Approximate values: calculated results with some random noise added.

The approximate HSE06 hybrid DFT prediction for the migration barrier for 3D percolation of Sᵢ migration in rock-salt MgO (Fm3̄m, cubic, neutral) is about 1.60 eV.
Density functional theory with approximate r2SCAN meta-GGA puts the migration barrier for 3D percolation for Coᵢ migration in zinc-blende GaP (F4̄3m, cubic, +1 charge state, unpaired electrons: 2) at about 0.3 eV.
Evaluating the migration barrier within the (0 0 1) plane for Ag migration by the interstitial mechanism in SiC (P63mc, 4H, charge +1) with approximate HSE06 hybrid DFT gives about 1.11 eV.
Our approximate r2SCAN meta-GGA estimate of the E_mig along [1 0 0] for Agᵢ migration in ordered ferroelectric HfZrO₄ (Pc, monoclinic, +2 charge state, unpaired electrons: 1) is about 1.45 eV.
The approximate HSE06 hybrid DFT value of the migration barrier within the (0 0 1) plane for vacancy-mediated carbon diffusion on the oxygen sublattice in wurtzite BeO (P6₃mc, hexagonal, -2 charge state) (remark: At the highest saddle the closed shell isn't the lowest electronic state) is 5.52 eV.
The approximate HSE06 hybrid DFT functional places the migration barrier for 3D percolation for Brᵢ migration in zinc-blende GaSb (F4̄3m, cubic, +1 charge state) (remark: The final single points moved r2SCAN's barrier by -0.14 eV, so it depends on the k-points, or on which electronic state a run finds) at about 0.84 eV.
Applied to vacancy-mediated indium diffusion on the tungsten sublattice in bcc W (Im3̄m, cubic), approximate r2SCAN meta-GGA gives the migration barrier for 3D percolation as about 2.3 eV.
Density functional theory with approximate HSE06 hybrid DFT puts the migration barrier for 3D percolation for Ptᵢ migration in rhombohedral LaAlO₃ (R3̄c, rhombohedral, neutral) at about 1.12 eV.
Approximate r2SCAN meta-GGA | Ti migration by the vacancy mechanism in Ga2O3 (C2/m, β-phase, on Ga's site, paired with a vacancy of Ga, charge -2) | E_mig along [0 1 0] | 2.49 eV
The value we adopt for the approximate r2SCAN meta-GGA migration barrier for 3D percolation of vacancy-mediated chromium diffusion on the molybdenum sublattice in bcc Mo (Im3̄m, cubic) is about 1.1 eV.
The short answer is that the approximate r2SCAN meta-GGA migration barrier for 3D percolation for vacancy-mediated hafnium diffusion on the boron sublattice in zinc-blende BAs (F4̄3m, cubic, -2 charge state) (remark: In r2SCAN the search met a form with two or more host atoms on other elements' sites, 1.5 eV under the path's top; In r2SCAN, at the lowest form, the triplet lies only +0.37 eV from the closed shell before it relaxes, and it has a path only in the smaller cell) is 3.05 eV.
